Ba4SnO6 (01-12) (R-3c) was studied in ML-r2SCAN+rVV10, where its VBM depth below vacuum equals 2.8 eV. Li2CaTiO4 (010) (Pmn2_1) was studied in ML-DFT (r2SCAN), where its VBM depth below vacuum equals 6.2 eV. Within ML-r2SCAN+rVV10, CaGaAlSe4 (100) (P4/nbm) is found to have a VBM depth below vacuum of 6.5 eV. Within ML-r2SCAN+U, the (10-14) surface of YFeO3 (R-3c) is found to have a VBM depth below vacuum of 6.0 eV.